Estimates from a network trained on simulations for materials that may not exist:

Calculations on Ba2SbCu3O6 (P4/mmm, No. 123) with ML-r2SCAN yield a single-crystal elastic constant C44 of 23 GPa.
Calculations on intermetallic WPtRh (Imm2, No. 44) with ML-r2SCAN yield a single-crystal elastic constant C44 of 178 GPa.
With ML-r2SCAN, we obtain for W15Ge (tungsten germanide) (Im-3m, No. 229) a single-crystal elastic constant C44 of 145 GPa.
Calculations on Cu2HgGeSb4 (I-42m) with ML-r2SCAN yield a single-crystal elastic constant C44 of 26 GPa.
With ML-r2SCAN, we obtain for LaLiMg2Ge2 (lanthanum lithium magnesium germanide) (P-3m1, No. 164) a single-crystal elastic constant C44 of 44 GPa.
Calculations on ordered Cd0.125Zn0.875Te (F-43m, No. 216) with ML-r2SCAN yield a single-crystal elastic constant C44 of 29 GPa.
With ML-r2SCAN+rVV10, we obtain for NbFeCu2GeSe5 (Cc, No. 9) a single-crystal elastic constant C44 of 25 GPa.
With ML-r2SCAN, we obtain for Y3Mg2Ge (yttrium magnesium germanide) (P-3m1, No. 164) a single-crystal elastic constant C44 of 26 GPa.
With ML-r2SCAN, we obtain for SrCrSeO6 (P-31c, No. 163) a single-crystal elastic constant C44 of 39 GPa.
Calculations on Ni3OH5 (P-1, No. 2) with ML-r2SCAN yield a single-crystal elastic constant C44 of 40 GPa.
Calculations on ScSnTe4 (scandium tin telluride) (Cmc2_1, No. 36) with ML-r2SCAN+rVV10 yield a single-crystal elastic constant C44 of 9 GPa.
With ML-r2SCAN, we obtain for Ni3RhAl4 (P4/mmm) a single-crystal elastic constant C44 of 131 GPa.
With ML-r2SCAN, we obtain for intermetallic Sc2Ni3Ir2Rh3 (P4/mmm, No. 123) a single-crystal elastic constant C44 of 140 GPa.
Calculations on V3Fe3Ge2 (vanadium iron germanide) (R32, No. 155) with ML-r2SCAN yield a single-crystal elastic constant C44 of 101 GPa.
With ML-r2SCAN, we obtain for V7Cu3Te8S4 (P6_3/m, No. 176) a single-crystal elastic constant C44 of 30 GPa.
Calculations on AgBiTeO6 (P-31c) with ML-r2SCAN yield a single-crystal elastic constant C44 of 7 GPa.
With ML-r2SCAN, we obtain for Sr2BiNbO6 (strontium bismuth niobium oxide) (R3, No. 146) a single-crystal elastic constant C44 of 39 GPa.
Calculations on Y12MgGeB2P2Pd6 (P-42m) with ML-r2SCAN yield a single-crystal elastic constant C44 of 37 GPa.
Calculations on Ti15Al2In3Ru10 (P1) with ML-r2SCAN yield a single-crystal elastic constant C44 of 84 GPa.
With ML-r2SCAN, we obtain for intermetallic CaZrY17 (R3m, No. 160) a single-crystal elastic constant C44 of 22 GPa.
Calculations on BaGeSb2Co (Amm2, No. 38) with ML-r2SCAN yield a single-crystal elastic constant C44 of 33 GPa.
Calculations on lithium metaphosphate (LiPO3) (C2/c, No. 15) with ML-r2SCAN yield a single-crystal elastic constant C44 of 35 GPa.
With ML-r2SCAN+rVV10, we obtain for RbTbSiS4 (P2_12_12_1, No. 19) a single-crystal elastic constant C44 of 11 GPa.
With ML-r2SCAN+rVV10, we obtain for Ac6Sn3TeSe2 (C2/m) a single-crystal elastic constant C44 of 42 GPa.